# Neural-network predictions

When Fe$_4$B$_6$O$_{15}$ (R3) is calculated with ML-r²SCAN (remark: without LO-TO splitting), the highest-frequency Γ mode without LO–TO splitting is 1458 1/cm.
When amorphous Al0.9Tm0.1O1.5 on 4H-SiC is calculated with ML-r²SCAN with hybrid band edges (remark: a learned potential made the glass; this method failed a lab check; 4f levels left out), the conduction band discontinuity (barrier for electrons) is 0.9 eV.
When K4Ta3SbO12 (R-3m) is calculated with ML-HSE06, the estimated energy band gap is 4.3 eV.
We ran ML-r²SCAN+rVV10 on K$_2$SrCdP$_2$ (Pmc2$_1$) and found that its hole mass is 0.8 m_e.
When Hf7Ti2Be3Te7 (P42mc) is calculated with ML-r²SCAN, the estimated energy band gap is 0.0 eV.
When RaWON$_2$ (Pna2$_1$) is calculated with ML-r²SCANh, the estimated energy band gap is 2.0 eV.
We ran ML-r²SCAN on Rb$_{11}$UTa$_3$Nb$_6$O$_{18}$F$_{26}$ (P-1) and found that its estimated energy band gap is 2.4 eV.
We ran ML-r²SCAN+rVV10 on amorphous Sb61Ge9Te30 (remark: a learned potential made the glass) and found that its E-modulus is 28 GPa.